## HfAg4S4 (P-1, triclinic)
ML-r2SCAN and r2SCAN+rVV10 results
electronic permittivity: 6.98

## BaSrCa4Co2F16 (P2/m)
ML-HSE06 results
electronic permittivity: 2.23